ML-r2SCAN predicts that a triclinic Nd₂MnAs₂O₉(03-1) slab in P-1 (remark: 4f levels left out) has an ionisation energy of 5.5 eV.